Values estimated by a neural network for known or invented materials:

Calculations on the monolayer MoS$_{2}$/WSi$_{2}$(110) interface with ML-r2SCAN+rVV10 with HSE06 band edges (remark: this method failed a lab check) yield a Schottky barrier height for electrons of 0.50 eV. Calculations on glassy Pb$_{0.6}$In$_{0.36}$Hf$_{0.04}$O$_{x}$ with ML-r2SCAN+rVV10 (remark: a learned potential made the glass) yield an elastic modulus of 43.4 GPa. With ML-r2SCAN+rVV10, we obtain for tetragonal ZnSnAs$_{2}$(110) deposited on tetragonal SnO$_{2}$(100) (remark: this method failed a lab check) a work of separation per unit area of 0.92 J/m2. With ML-HSE06+SOC, we obtain for the GaAs$_{0.0625}$Sb$_{0.9375}$–AlAs$_{0.4375}$Sb$_{0.5625}$ heterointerface on GaAs$_{0.6875}$P$_{0.3125}$(110) (remark: this method failed a lab check) a hole barrier from the first layer into the second layer of 0.85 eV. Calculations on tetragonal AlAsO$_{4}$ (I4$_{1}$/a) with ML-r2SCAN (remark: without LO-TO splitting) yield an ω$_{max}$(Γ) of 931 1/cm. Calculations on monoclinic TiFeBiSrO$_{6}$ (Pc) with ML-HSE06 yield an ε$_{inf}$ of 5.62. With ML-HSE06+SOC, we obtain for the In$_{0.3125}$Ga$_{0.6875}$As$_{0.375}$Sb$_{0.625}$–In$_{0.4375}$Ga$_{0.5625}$Sb heterointerface on GaSb(001) (remark: this method failed a lab check) a hole barrier from the first layer into the second layer of -0.27 eV. With ML-r2SCAN with HSE06 band edges, we obtain for N$_{\mathrm{Se}}$ in monoclinic RhAsSe (P2$_{1}$/c) (at the allowed chemical potentials that minimize its formation energy) (remark: further charges may be stable) an E$_{form}$ (E$_{F}$ at midgap) of 3.75 eV. Calculations on the orthorhombic PtGeSe(100)/cubic GaSb(110) heterointerface with ML-r2SCAN+rVV10 with HSE06 band edges yield a hole barrier from the film into the substrate of -0.45 eV. With ML-r2SCAN+rVV10, we obtain for amorphous Sb55Mo45 oxide (remark: a learned potential made the glass) an elastic modulus of 52.6 GPa. With ML-r2SCAN, we obtain for a dilute Bi solute in Ti (P63/mmc) a dissolution energy from the elemental solute of -0.36 eV. With ML-r2SCAN with HSE06's shift, we obtain for glassy Al$_{0.61}$Si$_{0.32}$Zr$_{0.07}$O$_{x}$ (remark: a learned potential made the glass; this method failed a lab check) a predicted Tauc-plot optical bandgap of 5.77 eV. With ML-HSE06, we obtain for a vanadium-for-scandium substitution in triclinic Sc$_{2}$Ba$_{4}$Te$_{2}$Se$_{5}$ (P1) (remark: further charges may be stable) a (0/-) acceptor level above the valence band of 1.29 eV. Calculations on Sc$_{\mathrm{Mg}}$ in tetragonal Mg$_{3}$BaC$_{4}$N$_{8}$ (I$\bar{4}$m2) with ML-r2SCAN with HSE06 band edges (remark: further charges may be stable) yield a (+/0) donor level above the valence band of 3.66 eV. With ML-r2SCAN+rVV10, we obtain for the monolayer MoTe$_{2}$/1T-TaS$_{2}$ interface a work per unit area to rigidly separate the interface of 0.34 J/m2. Calculations on Zn3V2O8 (P21/c) with ML-r2SCAN+U yield a predicted band gap of 3.28 eV.